A machine-learned model estimated all of the following values to approximate the stated functional; they are not calculations or measurements. Some random noise has been added.

For a single Te atom replacing O next to an extra Mn atom between lattice sites in anatase TiO2, we find the surrogate HSE06 pair stabilization energy (energy saved by combining two neutral defects into a neutral complex) to be 0.7 eV.
Density functional theory with surrogate r2SCAN puts the relaxed separation work (lower of the values for leaving the impurity on the film or on the substrate) for the Co(0001)-on-TaN-ended ε-Fe2N-type Ta2N(-12-11) interface carrying H impurities at 1.2e15 cm⁻² (remark: not checked against measurements) at 3.12 J/m².
Using surrogate r2SCAN+rVV10, we find that the separation energy per unit area (after relaxation, impurity kept on the side that minimizes the energy) for an interface holding N at an areal density of 3.4 nm^-2 between Sb(0001) and Re-ended rhenium diboride-type ReB2(0001) (remark: this method has passed no lab check, and failed one on pairs that react) is 1.20 J/m².
As for a complex of one Sc atom in place of a host Ge atom and the Al-on-Si substitution at nearest-neighbour separation in SiGe, ordered as zinc blende (the real alloy is random), the pair stabilization energy (energy saved by combining two neutral defects into a neutral complex) with surrogate HSE06 comes out at about 0.6 eV.
For the work of separation after relaxation for the Cu(111)/NiGe(111) (MnP structure) stack with 11.0 atoms/nm² of Si between the layers (remark: this method has passed no lab check, and failed one on pairs that react), the surrogate r2SCAN+rVV10 value is 2.1 J/m2.
